Estimates, from a fitted model

Each compound, then its ML-estimated band gap [eV]
Ba5Zr2N6 | 1.64
La0.9Y0.1ONdS2 | 2.61
Cs2P2PtSe6 | 1.55
Br0.25Cl0.75 | 2.70
tetragonal BeAs2H4O4 (P41212) | 4.75
BaNiSeF | 1.38
Ge0.99Sn0.01S2 | 3.49
P212121 Co2Se7S2O7 | 2.45
Cs2PtBr5.92C0.08 | 1.85
Ba2NdTaO6 | 4.36
Zn0.75Mg0.25OP0.08 | 3.62
I4/mcm Tl0.6Hf0.4Se | 0.86
KYAg2S3 | 2.44
Ba2LaInS5 | 3.00
La0.3Y0.7H3 | 2.32
Rb2LiSmF6 | 9.96
Al2Co3Ge3O12 | 3.48
AgCo0.9Mn0.1S2 | 0.85
Zn0.01Ga0.99P0.9Se0.1 | 2.17
Eu0.95Ba0.05Ag0.95TeF | 1.76
InGaAg0.05Cu0.95S3.5 | 1.95
Ru0.9Ir0.1Se2 | 0.79
ZnSe0.99O0.01 | 2.61
Cs2LiYF6 | 10.36